A native S interstitial in Sr6Se5S [C2/m] was studied in ML-HSE06 (remark: further charges may be stable), where its transition level ε(0/+) measured from the VBM equals 0.1 eV. Within ML-r2SCAN, K2YHfAu4 [P4/mmm] is found to have a formation energy per atom of -0.5 eV atom⁻¹.